Neural-network predictions for real and hypothetical materials (not first-principles results):

Within ML-r²SCAN, Ag8GaAl7S16 in I-4 is found to have an E_form (SOC) of -0.89 eV atom⁻¹.
Within ML-r²SCAN, La2IrCuGe4 in C2/m is found to have a product of bulk resistivity and mean free path (ρ0λ) along the optimal axis of 18.3 ×10⁻¹⁶ Ω m².
KGaBr4 in P2_1/c was studied in ML-r2SCAN+rVV10 and r2SCAN, where its polaron-renormalized electron effective mass equals 0.99 m₀.
Within ML-r²SCAN, Ca6Sc18Ga15P15Pt10 in I4/mmm is found to have a Young's modulus (Y) of 141 GPa.
Ca3Mg4Au4 in Immm was studied in ML-r²SCAN, where its CIELAB lightness L* equals 88.1.
Within ML-r2SCAN+rVV10 with HSE06 band edges, the rubidium chloride (100)/magnesium aluminate (111) interface is found to have a conduction band offset ΔEc (positive if lower in the substrate) of -2.13 eV.
Sr8Ga6Ni2Ag2Pd in F222 was studied in ML-r²SCAN, where its maximum plasma frequency equals 2.71 eV.
Within ML-r2SCAN with HSE06 band edges, an Al atom occupying a C lattice site in Ti2C3O10 in C2/m (growth conditions giving the lowest defect formation energy) (remark: further charges may be stable) is found to have a formation energy at the VBM for charge state +2 of 0.64 eV.
Pb3Se2F2 in C2/m was studied in ML-HSE, where its predicted band gap in the presence of spin-orbit coupling equals 1.29 eV.
KPd2Se3 in R-3m was studied in ML-r2SCAN+rVV10 shifted to the HSE06 gap, where its zero-frequency electronic birefringence Δn(0) equals 0.80.
Within ML-r²SCAN, AlRuC4 in Pbam is found to have an interband contribution to ε2 at 1.5 eV of 10.0.
Sc2IrP in P3m1 was studied in ML-r²SCAN, where its avg. Im ε_inter for λ from 800 to 2500 nm equals 25.8.
CdY4Ge3O13 in P6_3 (at 300 kelvin) was studied in ML-r²SCAN, where its κL at 100 nm grain size equals 1.20 W m-1 K-1.
TiVMn4 in R3m was studied in ML-r²SCAN, where its transport spin polarization equals 29 %.
Ba15Te4Se8O3 in C2/m was studied in ML-HSE, where its birefringence equals 0.024.
F-43m AlAs(100) on P63/mmc CuScO2(11-20) was studied in ML-r2SCAN+rVV10 with HSE06 band edges, where its conduction band offset ΔEc (positive if lower in the substrate) equals -0.29 eV.